The following values are all machine-learning estimates of the named functional's results, rather than calculations or measurements. Some random noise has been added.

Within ML-predicted DFT-HSE06, the interstitial trapping energy for the Cl interstitial attached to a complex of one vacancy and one Sb on adjoining lattice sites in diamond-cubic Ge (Fd3̄m) (remark: all defects neutral) comes to 2.69 eV.
The predicted incremental interstitial binding energy for a single Al interstitial trapped by the vacancy-centred N4V cluster in Si (remark: all defects neutral), using ML-predicted DFT-HSE06, is about 1.30 eV.
Here the interstitial trapping energy for one S atom in an interstitial position attached to a cluster of two C substituted next to a vacancy in silicon-I (remark: all defects neutral) is given by ML-predicted DFT-HSE06 as about 5.01 eV.
Applied to the Co–B complex (Co_i–B_i) in silicon-I, ML-predicted DFT-HSE06 gives the binding energy (neutral defects, energy cost of separating the pair) as 1.9 eV.
For a system consisting of a single Ag interstitial held at the NV complex in diamond-cubic Ge, the ML-predicted DFT-HSE06 interstitial binding energy (relative to the existing neutral cluster and a distant neutral interstitial, positive if bound) is 3.7 eV.
The ML-predicted DFT-HSE06 data give the E_bind for neutral pair from neutral constituents (energy released on pairing) for the (Mn(Ge) + O(i)) complex in germanium as 1.2 eV.
The ML-predicted DFT-HSE06 number for the binding energy (positive if they attract) (between neutral defects) of the aluminum-hafnium pair (Al_Ge–Hf_Ge) in diamond-cubic Ge (No. 227) is -0.2 eV.
